| Formula | Symmetry | Theory | Result |
|---|---|---|---|
| Cs4 S4 Sn1 | Pa-3 | ML-r2SCAN+rVV10 | electron density of states mass 0.42 m_e |
| NaVF6 | P42/mcm | ML-r2SCAN | distance to the next valence band 0.000 eV |
| Sm3YB4C4 | P4/nmm | ML-r2SCAN | states at Fermi level 0.251 per eV per atom |
| Al4 Mn2 Sc5 | Pbam | ML-r2SCAN | sunlight absorbed by an opaque piece 43.8 % |